Task: estimate the ML-r²SCAN+rVV10 with HSE06 band edges result for I41/amd TiO2(112) on F-43m InSb(100), fit 2.
Answer: CBO (TiO2 − InSb) -0.08 eV

Q: What does ML-r2SCAN give for Bi2SnHf6 [P-62m, hexagonal]?
A: The reflectivity at 650 nm is 58.2 %.

Task: estimate the ML-r2SCAN result for InFe4Tb [F-43m, cubic].
Answer: T_vis of a 10 nm film 24.5 %

Q: What does ML-DD-r²SCANH with spin-orbit coupling give for Hg4Mg3Te3 [P-43n, cubic]?
A: The E_g^dir − E_g (DD-r2SCANH) is 0.021 eV.